Estimates, from a fitted model

Each compound, then its ML-estimated thermal conductivity λ [W/(m K)]
CdIn2Se2S2 is 2.4
CaSnS$_3$ is 1.2
NbPdSn is 6.6
trigonal P$_4$Sn$_3$ (P31c, no. 159) is 3.0
Mo$_{0.8}$W$_{1.2}$Se$_4$ is 24
LiSmSe2 is 1.9
Sc1.8Yb0.2Si2O7 is 6.5
Sr(CaN)$_2$ is 3.5
P$_6$Fe$_{25}$S$_{27}$ is 3.3
NbPdS$_4$ is 12
AgBiP$_4$S$_5$O$_7$ is 1.4
ordered Al$_{0.5}$Ga$_{1.5}$Ca$_2$O$_5$ is 3.0
Sr$_3$Y(BO$_3$)$_3$ (BOYS) is 1.7
Nd$_3$Au$_5$O$_{12}$ is 3.7
Mn$_{0.3}$Zn$_{0.7}$N$_{0.93}$ is 11
Lu$_3$In$_5$O$_{12}$ is 7.3
Sr$_5$Al$_2$Bi$_6$ is 0.8
Hf$_2$NaLaO$_6$ is 2.6
CeSe3Tm is 1.0
Ba$_3$Na$_2$S$_4$ is 1.3
CeIn$_7$Pt$_{1.94}$Ir$_{0.06}$ is 25
cubic Hf$_{0.8}$Y$_{0.2}$O$_{1.926}$ (Fm$\bar{3}$m, no. 225) is 2.0
Nd3InFeSe7 is 0.9
Ca$_{2.9}$Fe$_{0.1}$Al$_2$Si$_3$O$_{12}$H$_{0.28}$ is 5.8
Cs0.1Tl0.9I2.87 is 0.35
RbY$_{0.56}$Lu$_{0.44}$F$_4$ is 2.0
B$_3$InSb$_4$ is 20
KBi$_4$Te$_6$ is 0.8
ordered In$_{0.25}$Ga$_{1.75}$Te$_3$ is 1.2
FeSbO$_3$ is 5.1
P$_2$WO$_6$ is 7.2
tetragonal Ni$_5$CdAs (P4/mmm, no. 123) is 31